Rough figures, taken from calculations and perturbed at random.

For rock-salt niobium nitride (100)/rhombohedral boron subarsenide (10-11) (remark: this method failed a lab check: work of separation), we find the approximate r²SCAN+rVV10 work of separation to be about 1.4 J/m².
Q: What is the approximate HSE06 transition level below conduction band (-2/-3) for B on Si's site next to Ti on Hf's site in HfSiO4 (I41/amd)? A: about 1.40 eV.
For a H–P defect pair (Hᵢ–P_Ge) in zinc-blende SiGe (#216, an ordered alloy), the approximate HSE06 binding energy (positive if they attract) (P_Ge(+1) + H_i(-1) → P_Ge–H_i(0)) is 1.13 eV.
If approximate HSE06 with spin–orbit coupling is used for sample 3 of the a-Ti₀.₆₂(Si,Ge)0.38/Si₀.₅Ge₀.₅ contact stack with Sb-for-Si substitution at film site 1 (next to 4 Ti and 3 Ge), the resulting shift of the electron barrier is about -0.08 eV.
Property: energy relative to the main interface site (as an interstitial, in the interior of Ge); system: the F interstitial at the interface between Ge and the Si(111) substrate (1.95×10¹⁴ per cm²) (remark: another sort of site lies lower); approximate r2SCAN value: 0.1 eV.
Here the work of separation for MgCu2-type YPt₂(111)/orthorhombic Ag₃Sn(100) is given by approximate r²SCAN+rVV10 as 1.97 J/m².
We report the approximate r²SCAN+rVV10 with HSE06 band edges electron barrier for monolayer phosphorene on Au(111) (remark: this method failed a lab check: a barrier's change between two contacts, against spectra) as about 0.44 eV.
What does approximate r2SCAN give for the segregation energy per defect of the Ru (10-12) GB with S_i at site 2 in a 2× cell? -1.75 eV.
System: Cmcm YGe3(021) on R-3 CaSnF6(01-12) (remark: this method failed a lab check: a barrier's change between two metals on one substrate); functional: approximate r²SCAN+rVV10 with HSE06 band edges; electron barrier: about 0.52 eV.
The conduction offset (film less substrate) that approximate r²SCAN+rVV10 with HSE06 band edges assigns to rhombohedral aluminum fluoride (01-12) on a tetragonal Sr₄As₂O(001) substrate is -1.0 eV.
Within approximate HSE06, the partition energy (inside Ge less inside Si) for substitutional C on Ge or Si sites at the Ge/Si(111) interface (1.95×10¹⁴ per cm²) comes to 0.13 eV.
